Estimated by a model fitted to DFT

{"compound": "wurtzite AlN", "space_group": "P63mc", "system": "Nb on Al's site next to interstitial C", "method": "estimated HSE06", "remark": "shallow levels aren't counted", "(3+/2+) defect level above the top of the valence band [eV]": 0.64}
{"compound": "baddeleyite-type hafnium(IV) oxide", "system": "tantalum substitutional on hafnium paired with a silver substitutional on hafnium", "method": "ML-HSE06", "remark": "shallow levels aren't counted", "(0/1-) defect level above the top of the valence band [eV]": 1.5}
{"compound": "wurtzite GaN", "space_group": "P63mc", "system": "interstitial Cu next to interstitial H", "method": "ML-predicted HSE06", "remark": "shallow levels aren't counted", "(2+/0) defect level above the top of the valence band [eV]": 2.14}